# Output of a DFT surrogate for materials that may not exist

With ML-r²SCAN+rVV10, we obtain for GeW17Se36 [P-6m2] a cohesive energy of 5.1 eV atom⁻¹.
Calculations on Ca9Mg4NiPd9Rh [P4/mmm] with ML-r2SCAN meta-GGA yield a DOS spin polarization at E_F of -5 %.
With ML-r2SCAN meta-GGA, we obtain for BaNi2InSi [P4/nmm] a C66 of 25 GPa.
Calculations on Y₃RuPt₂In₂Sn [Amm2] with ML-r2SCAN meta-GGA yield a density of states at the Fermi energy of 0.68 per eV per atom.